Estimates, from a fitted model

# ML-estimated band gap energy [eV]; ML-estimated atomic volume [Å^3]
Mg0.85Ca0.15GeN2 4.0 12.16
Sr₀.₉Ba₀.₁LiBO₃ 6.5 11.68
Ba₀.₆₅Eu₀.₀₀₁ClI₁.₃₄₉ 2.4 37.1
Rb₂LaBr₂Cl₃ 5.9 33.2
BaSi2S5 4.2 24.8
Sb₀.₉₄As₀.₀₆O₂ 3.4 13.32
Zn₆S₅Br₂ 2.9 21.6
RbSmZnSe₃ 2.5 29.1
LiCdN 1.0 11.94
Rb₂ZrBr₆ 3.4 34.1
RbNd₂Ag₃O₅ 2.9 18.17
K₃Yb₀.₉Lu₀.₁S₃O₁₂ 3.4 15.21
Ba₂Zn₀.₂B₂O₀.₀₁S₅.₁₉ 3.5 23.9
ZnMoSe₄ 1.4 25.2
Mn₂Si₀.₉Ge₀.₁S₄ 2.8 20.0
GaSe₀.₈S₀.₂ 2.2 23.7